| Compound | Theory | Remark | Hole barrier from the first layer into the second [eV] |
|---|---|---|---|
| AlxGa1−xN (x = 0.1875)–In0.25Al0.4375Ga0.3125N heterointerface (substrate: GaN(0001)) | ML-HSE06 + SOC | this method failed a lab check | -0.14 |
| InxGa1−xSb (x = 0.4375)–CdS1−xSex (x = 0.9375) heterointerface (substrate: AlAs(110)) | ML-HSE06 + SOC | this method failed a lab check | 1.81 |
| Si1−xGex (x = 0.90625)–In0.3125Al0.4375Ga0.25As heterointerface (substrate: In0.25Ga0.75As(001)) | ML-HSE06 + SOC | this method failed a lab check | 0.78 |
| In0.5625Ga0.4375As/In0.625Al0.375As0.875P0.125 on InSb(001) | ML-HSE06 + SOC | this method failed a lab check | 0.21 |
| ZnxCd1−xSe (x = 0.875)–Zn0.5625Cd0.1875Mg0.25S0.625Se0.375 heterointerface (substrate: Zn0.875Cd0.125Se(001)) | ML-HSE06 + SOC | this method failed a lab check | 0.51 |
| Zn0.1875Mg0.8125Se0.9375Te0.0625/In0.5Al0.1875Ga0.3125As on InP(001) | ML-HSE06 + SOC | this method failed a lab check | -1.31 |
| In0.375Ga0.625As/Hg0.0625Cd0.9375Se on InP(001) | ML-HSE06 + SOC | this method failed a lab check | 0.68 |
| indium phosphide–In0.5625Al0.4375As0.6875Sb0.3125 heterointerface (substrate: Hg0.1875Mg0.8125Se(110)) | ML-HSE06 + SOC | this method failed a lab check | -0.60 |
| In0.0625Al0.625Ga0.3125Sb–aluminum antimonide heterointerface (substrate: InAs(110)) | ML-HSE06 + SOC | this method failed a lab check | 0.20 |
| In0.5Ga0.5As0.0625Sb0.9375/In0.1875Al0.5Ga0.3125P0.1875Sb0.8125 on GaAs(001) | ML-HSE06 + SOC | this method failed a lab check | 0.50 |
| Hg0.0625Mg0.9375S/Hg0.375Zn0.625S on Ge(110) | ML-HSE06 + SOC | this method failed a lab check | -1.00 |
| In0.625Al0.375As0.4375Sb0.5625–Hg0.4375Cd0.5625S0.625Se0.375 heterointerface (substrate: GaSb(001)) | ML-HSE06 + SOC | this method failed a lab check | 0.95 |